Estimated by a model fitted to DFT

ML-predicted HSE06 predicts that interstitial O adjacent to a single K atom replacing Ga in β-Ga2O3 (remark: shallow levels aren't counted) has a +1/0 charge-state transition energy above the VBM of 1.15 eV. surrogate r2SCAN gives Cr(i) in charge state +3 in YOF (rhombohedral) a migration barrier of 2.29 eV. ML-estimated HSE06 predicts that one F atom in an interstitial position with Mg substituting for Si as its nearest neighbour in 4H-SiC (P63mc) has a binding energy of the pair in charge state -3 of -0.52 eV. ML-predicted HSE06 gives the Mn interstitial directly beside a single Ge atom replacing Y in cubic Y2O3 (Ia-3) a binding energy (positive if they attract) (Ge_Y(-1) + Mn_i(+1) → Ge_Y–Mn_i(0)) of 1.62 eV. surrogate HSE06 predicts that Te_O with a neighbouring V_O in the -2 charge state in La2O3 (P-3m1) (hexagonal) has a migration barrier of 3.25 eV. ML-predicted HSE06 predicts that W replacing a Zr atom beside Sr substituting for Hf in Hf0.5Zr0.5O2 in hafnia's polar orthorhombic form, with Hf and Zr in alternate (001) planes has a charge-neutral pair binding energy of 5.25 eV. ML-predicted HSE06 predicts that a nearest-neighbor pair of Te in place of one Ge atom and an Al atom occupying a Ge site in diamond-cubic Ge (Fd-3m) has a binding energy in the neutral charge state of 1.59 eV. ML-predicted HSE06 predicts that interstitial Cl and Si on the O sublattice side by side in bixbyite In2O3 (remark: shallow levels aren't counted) has a ε(+1/0) − E_V of 2.19 eV. surrogate HSE06 predicts that a complex of the La_Si substitutional defect and the O_i defect at nearest-neighbour separation in β-Si3N4 (P63/m) has a binding energy with the Fermi level at the conduction band's bottom of -3.03 eV. ML-HSE06 predicts that a Si vacancy beside Te substituting for O in α-quartz SiO2 (P3221) has an energy gain upon Te_O(0) + v_Si(-1) → Te_O–v_Si(-1) of 7.38 eV. ML-predicted HSE06 gives the nearest-neighbour configuration of substitutional Li on the W site and a single O interstitial in 2H-WSe2 (remark: shallow levels aren't counted) a transition level above valence band (-2/-3) of 1.29 eV. surrogate r2SCAN predicts that lithium hopping via vacancies in Al (Fm-3m) (fcc, on Al's site, paired with a vacancy of Al) has a diffusion barrier of 0.73 eV.